| crystal | symmetry | method | remark | result |
|---|---|---|---|---|
| YBa2AsO6 | C2/m | ML-HSE06 | - | estimated band gap E_g 5.5 eV |
| Nb-Ir-Pd-Cu compound NbIrPdCu | P4/mmm | ML-HSE06 | - | estimated band gap E_g 0.0 eV |
| Pb(111) coating on LaAlO3(11−20) | - | ML-r2SCAN+rVV10 | this method failed a lab check | work of separation W_sep 0.5 J m⁻² |
| NiBr2(0001) deposited on cubic C(100) | - | ML-r2SCAN+rVV10 | this method failed a lab check | work of separation W_sep 0.3 J m⁻² |
| Os(0001) on AlF3(01−12) (rhombohedral trifluoride structure) | - | ML-r2SCAN+rVV10 with HSE06 band edges | - | electron barrier height 2.4 eV |
| β-Al1.5In0.5O3/β-Al0.75Ga1.25O3 on β-Al1.5Ga0.5O3(001) | - | an ML model of a dielectric-dependent hybrid + SOC | this method failed a lab check | VBO (β-Al1.5In0.5O3 − β-Al0.75Ga1.25O3) -0.1 eV |
| interface between Cr3Si and ZnO(10-10) | - | ML-r2SCAN | - | interface energy per unit area 1.9 J m⁻² |
| CdTe/Cd0.8125Mg0.1875Te on InAs(001) | - | ML-HSE06 + SOC | this method failed a lab check | VBO (CdTe − Cd0.8125Mg0.1875Te) 0.1 eV |